Surrogate-model predictions

compound, method, remark, work of separation W_sep [J/m2]
TiC(100) (Fm-3m)/RuAl(110) (Pm-3m) junction, surrogate r2SCAN+rVV10, -, 3.51
TbHg(110) (Pm-3m)/V₃Si(110) (Pm-3n) junction, surrogate r2SCAN+rVV10, -, 3.18
Ir(111) on Y-terminated YB₂(0001), surrogate r2SCAN+rVV10, "this method has passed no lab check, and failed one on pairs that react", 4.4
TlSbTe₂(01-12) (R-3m)/CuRhO₂(01-12) (R-3m) junction, surrogate r2SCAN+rVV10, -, 0.95
ZrSi₂(010) (Cmcm)/CaMg₂As₂(0001) (P-3m1) junction, surrogate r2SCAN+rVV10, this method failed a lab check: work of separation, 1.71
P63/mmc Lu(10-10) on P63/mmc NbSe2(0001), surrogate r2SCAN+rVV10, -, 2.87
Rh(111) on LiCl(110), surrogate r2SCAN+rVV10, this method failed a lab check: a work of adhesion's change between two substrates, 0.66
NiAl(110) on Al-ended LiAlO2(101) (γ-LiAlO2 structure), surrogate r2SCAN+rVV10, this method failed a lab check: a work of adhesion's change between two substrates, 1.79
Im-3m Mo(111) on P-3m1 SiTe2(0001), surrogate r2SCAN+rVV10, -, 2.65
P-3m1 Ag2F(01-11) on P6/mmm NbAu2(10-10), surrogate r2SCAN+rVV10, -, 3.04
Pm-3m HoTl(100) on Fm-3m Au(111), surrogate r2SCAN+rVV10, -, 3.2
Fd-3m ZrMo2(110) on Fm-3m CaF2(110), surrogate r2SCAN+rVV10, this method failed a lab check: work of separation, 1.16
Dy(0001) (P6₃/mmc)/LiO(10-10) (P6₃/mmc) junction, surrogate r2SCAN+rVV10, this method failed a lab check: work of separation, 5.88
TaB(001) (Cmcm)/Ti₈C₅(01-12) (R-3m) junction, surrogate r2SCAN+rVV10, -, 4.2
MoO₂(100) (P4₂/mnm)/As₂S₃(010) (P2₁/c) junction, surrogate r2SCAN+rVV10, this method failed a lab check: work of separation, 0.27
Cu(111) (Fm-3m)/Nb₃Ge(111) (Pm-3n) junction, surrogate r2SCAN+rVV10, -, 3.43
WS₂(0001) (P6₃/mmc)/PrOCl(001) (P4/nmm) junction, surrogate r2SCAN+rVV10, -, 0.23
HfC(100) (Fm-3m)/Nb₅Se₄(100) (I4/m) junction, surrogate r2SCAN+rVV10, -, 0.64
RuAl(110) (Pm-3m)/In₆WO₁₂(12-3-1) (R-3) junction, surrogate r2SCAN+rVV10, this method failed a lab check: work of separation, 2.46
TiIr₃(100) (Pm-3m)/BaO(100) (Fm-3m) junction, surrogate r2SCAN+rVV10, this method failed a lab check: work of separation, 2.07
NiSi₂(111) (Fm-3m)/RbLuS₂(0001) (R-3m) junction, surrogate r2SCAN+rVV10, this method failed a lab check: work of separation, 0.43
MnPd(101) (P4/mmm)/HgCdO₂(100) (C2/m) junction, surrogate r2SCAN+rVV10, this method failed a lab check: work of separation, 1.85
P21/m ZrTe3(001) on Fdd2 Ba3P4(110), surrogate r2SCAN+rVV10, this method failed a lab check: work of separation, 0.61
Bi₂Al₄O₉(001) (Pbam)/MgSe(100) (Fm-3m) junction, surrogate r2SCAN+rVV10, -, 0.72